These calculated values have been blurred a little, so none is exact.

Evaluating the hole Schottky barrier for Co2FeAl(111) on TlF3(101) (remark: this method failed a lab check: a barrier's change between two metals on one substrate) with approximate r²SCAN+rVV10 with HSE06 band edges gives 4.8 eV.
Question: For Cu (interstitial) at the boundary between the Si0.5Ge0.5 layer and the underlying Si(001) (1.69×10¹⁴ per cm²) (remark: another sort of site lies lower; the alloy is an ordered stand-in), what is the segregation energy from bulk Si0.5Ge0.5 in approximate HSE06? Answer: -0.18 eV.
What does approximate HSE06 give for the (+/0) thermodynamic transition level above the valence band edge of an aluminum-for-gallium substitution complexed with an oxygen interstitial in monoclinic Ga2O3? 1.75 eV.
What does approximate r²SCAN give for the (+/0) thermodynamic transition level above the valence band edge of a fluorine-for-oxygen substitution complexed with a zirconium-for-lanthanum substitution in hexagonal La2O3? 3.62 eV.
The value we adopt for the approximate r²SCAN (Ansatz, unrelaxed, k points: 4) E_seg (bulk → site) of boron replacing silicon at site 1 (surrounded by 1 Ti and 4 Si) in atomic plane 1 of sample 10 of an amorphous Ti0.50Si0.50 contact on silicon is about -0.83 eV.
In the approximate r²SCAN+rVV10 with HSE06 band edges description of Pnma YF3(101) on C2/c GdNbO4(010) (remark: 4f levels left out), the VBM of YF3 relative to GdNbO4 is -3.23 eV.
This section concerns Pd migration by the vacancy mechanism in Ir (Fm-3m, fcc, on Ir's site, paired with a vacancy of Ir), whose Eb(sol–vac) (attraction positive) in approximate r²SCAN is 0.08 eV.
Going by approximate HSE06 + SOC, the CBM of In0.8125Ga0.1875As relative to In0.375Ga0.625As for the InxGa1−xAs (x = 0.375)/InxGa1−xAs (x = 0.8125) interface on InP(110) should be -0.2 eV.
The short answer is that the approximate r²SCAN+rVV10 with HSE06 band edges CBM of Bi2Te2S relative to phosphorene for Bi2Te2S on phosphorene is -1.2 eV.
As for the Ge/Si1−xGex (x = 0.40625) interface on Si0.25Ge0.75(110), the CBM of Si0.59375Ge0.40625 relative to Ge with approximate HSE06 + SOC comes out at about 0.0 eV.
Density functional theory with approximate HSE06 puts the E_bind for neutral defects (isolated defects minus complex) for a sulfur-for-oxygen substitution complexed with an yttrium-for-hafnium substitution in monoclinic HfO2 (remark: a level of S_O–Y_Hf may be missing) at 1.41 eV.
In the approximate r²SCAN (VASP, relaxed) description of sample 4 of the Si0.5Ge0.5/amorphous Ni0.50(Si,Ge)0.50 junction with Si replaced by P at site 4 of plane 2 (neighbour shell of 1 Ni, 2 Ge and 2 Si), the ΔSBH for electrons is -0.23 eV.
Evaluating the (2+/+) thermodynamic transition level below the conduction band edge for a magnesium-for-indium substitution complexed with a silicon-for-indium substitution in bixbyite In2O3 (Ia-3) (remark: the host may rearrange around Mg_In–Si_In(+2)) with approximate HSE06 gives 2.09 eV.
We consider sample 23 of the contact of amorphous Ti0.50Si0.50 on silicon with Si replaced by B at plane 3, site 1 (4 Si neighbours), for which the approximate HSE06 + SOC ΔSBH for electrons is about 0.57 eV.
Going by approximate PBE0, the E_bind for (B_Mg–Sc_Mg)′ from B_Mg′ + Sc_Mg^× (isolated defects minus complex) for a boron-for-magnesium substitution complexed with a scandium-for-magnesium substitution in MgO should be about 1.2 eV.
For the three-dimensional diffusion barrier (upper limit) for beryllium interstitial migration in hexagonal La2O3 (doubly positive) (remark: The lowest form's or the saddle's largest moves, in the smaller cell and then in HSE06, add up to over 0.8 Å, so HSE06's value is less sure), the approximate r²SCAN value is about 1.87 eV.
In the approximate PBE0 description of a carbon-for-oxygen substitution complexed with a nitrogen-for-oxygen substitution in α-quartz SiO2, the E_bind for (C_O–N_O)^× from C_O^× + N_O^× (isolated defects minus complex) is 2.55 eV.
